## Ra4Hf3GeO12 in Imma
ML-r2SCAN shifted to the HSE06 gap results
Δn(589 nm): 0.0084

## Si3NiSe3SF24 in R-3
ML-r2SCAN+U shifted to the HSE06 gap results
Δn(589 nm): 0.0191

## K4Li2SnIrF15 in P2/m
ML-r2SCAN shifted to the HSE06 gap results
Δn(589 nm): 0.037

## AgNbS4 (silver niobium sulfide) in P1
ML-r2SCAN shifted to the HSE06 gap results
Δn(589 nm): 0.93

## C3H9NOTi in P21/c
ML-r2SCAN+rVV10 shifted to the HSE06 gap results
Δn(589 nm): 0.098

## C17H17ClSb2O3 in P-1
ML-r2SCAN+rVV10 shifted to the HSE06 gap results
Δn(589 nm): 0.217

## Fr2RbTl3Pb3Br12 in Pmmm
ML-r2SCAN+rVV10 shifted to the HSE06 gap results
Δn(589 nm): 0.033

## AlB15Se16 in Cm
ML-r2SCAN shifted to the HSE06 gap results
Δn(589 nm): 0.27

## BaTiGeSi2O9 in Ama2
ML-r2SCAN shifted to the HSE06 gap results
Δn(589 nm): 0.057

## MgW2O7 (magnesium tungsten oxide) in P21/m
ML-r2SCAN shifted to the HSE06 gap results
Δn(589 nm): 0.140

## ordered Rb2Te0.8S0.2 in I4/m
ML-r2SCAN+rVV10 shifted to the HSE06 gap results
Δn(589 nm): 0.0025

## PdRe2O8 in C2
ML-r2SCAN shifted to the HSE06 gap results
Δn(589 nm): 0.158

## C18H10CdS4O4 in P-1
ML-r2SCAN+rVV10 shifted to the HSE06 gap results
Δn(589 nm): 0.58

## BaSc2F8 (barium scandium fluoride) in C2/m
ML-r2SCAN shifted to the HSE06 gap results
Δn(589 nm): 0.028

## niobium(II) fluoride (NbF2) in R3m
ML-r2SCAN+U+rVV10 shifted to the HSE06 gap results
Δn(589 nm): 1.14

## Ba3O2(NpO4) in Cmc21
ML-r2SCAN shifted to the HSE06 gap results
Δn(589 nm): 0.049

## Ba3MnF8 (barium manganese fluoride) in Cm
ML-r2SCAN+U shifted to the HSE06 gap results
Δn(589 nm): 0.0077

## tetrachlorostannane (SnCl4) in Cmmm
ML-r2SCAN+rVV10 shifted to the HSE06 gap results
Δn(589 nm): 0.059

## CaHf(BO3)2 in R-3
ML-r2SCAN shifted to the HSE06 gap results
Δn(589 nm): 0.078

## Cu10Sc2Sb4S13 in I-42m
ML-r2SCAN shifted to the HSE06 gap results
Δn(589 nm): 0.176

## Fr2HgI3Cl in Immm
ML-r2SCAN+rVV10 shifted to the HSE06 gap results
Δn(589 nm): 0.28

## Pb2Br3F in C2/m
ML-r2SCAN shifted to the HSE06 gap+SOC results
Δn(589 nm): 0.110

## RbCrSnS4 (rubidium chromium tin sulfide) in Pm
ML-r2SCAN+rVV10 shifted to the HSE06 gap results
Δn(589 nm): 0.33

## GdScBr6 (gadolinium scandium bromide) in C2
ML-r2SCAN+rVV10 shifted to the HSE06 gap results
Δn(589 nm): 0.042